Estimates for ideal, clean interfaces

ML-r²SCAN+rVV10 run on Si3N4 (0001) (α-silicon nitride structure)/Rh (001) interface (remark: this method failed its lab check) finished: work of separation = 2.6 J m⁻²
ML-r²SCAN+rVV10 run on TiSi2 (001) [Fddd]/BaNb4O6 (100) [P4/mmm] stack finished: work of separation = 3.2 J m⁻²
ML-r²SCAN+rVV10 run on Pt (111) [Fm-3m]/HfW2 (110) [Fd-3m] stack finished: work of separation = 6.3 J m⁻²
ML-r²SCAN+rVV10 run on Pnma YF3(010) on Pmn21 Te2SO7(010) finished: work of separation = 0.2 J m⁻²
ML-r²SCAN+rVV10 run on NbGa3 (001) [I4/mmm]/Pd7Se2 (10-1) [P2_1/c] stack finished: work of separation = 3.2 J m⁻²
ML-r²SCAN+rVV10 run on CuAu3 (110) [Pm-3m]/TiB (210) [Pnma] stack finished: work of separation = 3.4 J m⁻²
ML-r²SCAN+rVV10 run on I4/mmm In(101) on P4/mbm Nb3B2(111) finished: work of separation = 2.8 J m⁻²
ML-r²SCAN+rVV10 run on BaH2 (100) [Pnma]/CaSnO3 (010) [Pnma] stack finished: work of separation = 2.1 J m⁻²